Estimates, from a fitted model

Table. ML-estimated room-temperature thermal conductivity [W/m·K].
LuTlCO5 2.14
BrCl0.5I0.5 0.80
KLi0.8Ag0.2S 1.29
K0.8Cr2.18O4 4.47
Be4SiSb4 13.5
Cu0.68Ag0.3Al0.9Ga0.1Se2 1.06
Ba3InBO6 1.57
DySbTe9P6 1.04
CdSiAsP 6.5
B2O5Si 10.1
Cs3VSe4 0.61
Ho1.93Ni0.07O3 [No. 206] 6.8
HgPbI6 0.403
BaMg2Be2Al2Te8 1.29
Na2O4P2 3.09
GdAsSe3 0.88
Zn0.72Hg0.28Se 1.63
Fe2PtO4 7.4
Nb(SF)2 2.86
Rb2BaSnSe4 [I222] 0.70
Ca1.008Mg0.984Fe0.005Pd0.003Ge0.3C1.7O6 4.57
Tb3Gd5O12 3.67
SiCd2 7.4
GdPrO3 2.11